According to ML-r²SCAN+rVV10 with HSE06 band edges, AuIn2 (111)/single-layer BiOCl (remark: this method failed a lab check) has an electron barrier height of -0.3 eV.

At the ML-DFT-r2SCAN level, orthorhombic Gd6Al9Hg2Ge15Au2 (Ibam) shows a predicted energy band gap of 0.0 eV.

According to ML-DFT-HSE06, orthorhombic Ag2CsCl3 (Immm) has a predicted energy band gap of 3.1 eV.

At the ML-DFT-r2SCAN level, amorphous Ta71Zr26Ba3 oxide (remark: a learned potential made the glass) shows a total dielectric constant (electronic + ionic) of 20.

At the ML-DFT-r2SCAN level, orthorhombic NbHfLaO5 (Pbam) shows an ε(0) of 22.

According to ML-DFT-r2SCAN, V_O[0] in orthorhombic PtBi3O7 (C2221) (oxygen chemical potential at its upper limit) has a formation enthalpy of 0.5 eV.

According to ML-DFT-r2SCAN, orthorhombic AuAgCaSi2 (P222) has a ΔE_f of -0.4 eV/atom.

According to ML-DFT-r2SCAN, the (110) surface of tetragonal TaO2 (P42/mnm) has a work function of 3.8 eV.

According to ML-DFT-HSE06, triclinic VAsO5 (P1) has a predicted energy band gap of 3.6 eV.

At the ML-r²SCAN+rVV10 level, an orthorhombic Ag5SbS4 (110)/hexagonal WN (10-12) junction (remark: this method failed a lab check) shows a W_sep of 2.8 J m⁻².

At the ML-r²SCAN+rVV10 with HSE06 band edges level, CoSi2 (110)/single-layer α-In2Se3 (octahedral In down) (remark: this method failed a lab check) shows an electron barrier height of -0.2 eV.

According to ML-r²SCAN+rVV10, monolayer InSe on Tl(0001) has an unrelaxed work of separation W_sep of 0.4 J m⁻².

At the ML-DFT-r2SCAN level, the (100) surface of Zr4N3 (I4/mmm) shows a work function of 2.7 eV.

According to ML-r²SCAN+rVV10, orthorhombic Ho4Li3F15 (Pmma) has a ΔE_f of -3.9 eV/atom.

According to ML-r²SCAN+rVV10, the (100) surface of tetragonal GaAgSe2 (I-42d) has an E_vac − E_VBM of 5.8 eV.

According to ML-HSE06 with spin–orbit coupling, In0.3125Ga0.6875As0.1875Sb0.8125/In0.125Al0.75Ga0.125As0.125Sb0.875 on GaSb(001) (remark: this method failed a lab check) has a barrier height for holes going from In0.3125Ga0.6875As0.1875Sb0.8125 to In0.125Al0.75Ga0.125As0.125Sb0.875 of 0.3 eV.

According to ML-r²SCAN+rVV10 with HSE06 band edges, Ga(010) on V2O5(001) (shcherbinaite structure) has an electron barrier height of 0.4 eV.

At the ML-HSE06 with spin–orbit coupling level, the Cd0.6875Zn0.3125Se–In0.75Al0.25As0.5P0.5 heterointerface, coherently strained to (001)-oriented InP (remark: this method failed a lab check) shows a barrier height for electrons going from Zn0.3125Cd0.6875Se to In0.75Al0.25As0.5P0.5 of 0.3 eV.

According to an ML model of the study of adsorption in HSE06 (starting from r²SCAN's structures), the (100) surface of Ru3Ti (Pm-3n) has a hydrogen adsorption energy calculated with the HSE06 hybrid functional of -0.9 eV.

At the ML-r²SCAN+rVV10 level, Ti(0001) on Hf-ended SrHfO3(101) (orthorhombic perovskite structure) (remark: this method failed a lab check) shows a W_sep of 2.2 J m⁻².

According to ML-DFT-r2SCAN, tetragonal Pt3RhSr2Ge4 (P-4m2) has a bare plasma frequency ω_pl of 4.3 eV.

According to ML-DFT-r2SCAN, trigonal Zn6MnHf2 (P-3m1) has a bare plasma frequency ω_pl of 2.9 eV.

According to ML-DFT-r2SCAN, tetragonal C13H16N2O4 (I41/amd) has an effective mass (holes) of 10 m0.

According to ML-r²SCAN+rVV10, Pnma YScO3(100) on I-42d ZnGeAs2(110) (remark: this method failed a lab check) has a W_sep of 1.2 J m⁻².